# Properties predicted by machine learning (not simulated directly)

Sr₂Ag₄InGe₃ [#115] by ML-r²SCAN -> resistivity times mean free path along best axis 13.5 ×10⁻¹⁶ Ω m²
K₄U₃NbO₁₂ [#229] by ML-r²SCAN+U shifted to the HSE06 gap -> predicted onset above band gap 1.052 eV
aluminium oxide (Al₂O₃) [#167], Sc atom occupying an Al lattice site (Sc_{Al}) by ML-r²SCAN, against HSE06's band edges -> defect's deepest level, from the nearer band edge 1.05 eV
RuS₂(100) (Pa3̄)/KSmS₂(101̄4) (R3̄m) interface by ML-r²SCAN+rVV10 -> interface dipole 1.04 eV